Approximate values from a learned model for known or invented materials (not first-principles results)

TbAs (100) deposited on RbLuSe2 (0001) / ML-r2SCAN+rVV10 with HSE06 band edges (remark: this method failed a lab check; 4f levels left out) / n-type Schottky barrier: 2.77 eV
P63/mmc Tc(0001) on P3121 BeF2(10-10) / ML-r2SCAN+rVV10 with HSE06 band edges (remark: this method failed a lab check) / n-type Schottky barrier: 3.90 eV
Fd-3m LaRu2(111) on I-43m Li3NbO4(110) / ML-r2SCAN+rVV10 with HSE06 band edges (remark: this method failed a lab check) / n-type Schottky barrier: 0.85 eV
FeCo (110) deposited on MgF2 (100), lattice match 2 / ML-r2SCAN+rVV10 with HSE06 band edges (remark: this method failed a lab check) / n-type Schottky barrier: 3.01 eV
TiN (100) deposited on Zr3GeO8 (001) / ML-r2SCAN+rVV10 with HSE06 band edges (remark: this method failed a lab check) / n-type Schottky barrier: 1.19 eV
VIr3 (110) deposited on Bi2Te3 (0001) / ML-r2SCAN+rVV10 with HSE06 band edges (remark: this method failed a lab check) / n-type Schottky barrier: -0.55 eV
LaMg (110) deposited on ZnO2H2 (010) / ML-r2SCAN+rVV10 with HSE06 band edges (remark: this method failed a lab check) / n-type Schottky barrier: 0.38 eV
SrSn (111) deposited on SrAl4O7 (110) / ML-r2SCAN+rVV10 with HSE06 band edges (remark: this method failed a lab check) / n-type Schottky barrier: 1.36 eV
Pm-3m YPd3(110) on R-3c RhF3(10-14) / ML-r2SCAN+rVV10 with HSE06 band edges (remark: this method failed a lab check) / n-type Schottky barrier: 1.43 eV
V2AlC (0001) deposited on AgInTe2 (110) / ML-r2SCAN+rVV10 with HSE06 band edges (remark: this method failed a lab check) / n-type Schottky barrier: -0.14 eV
I4/mcm Ta2Si(112) on Pmc21 AlInN2(010) [wurtzite (10-10)] / ML-r2SCAN+rVV10 with HSE06 band edges (remark: this method failed a lab check) / n-type Schottky barrier: 0.34 eV
Li (110) deposited on tetragonal BaTiO3 (100) / ML-r2SCAN+rVV10 with HSE06 band edges (remark: this method failed a lab check) / n-type Schottky barrier: 0.00 eV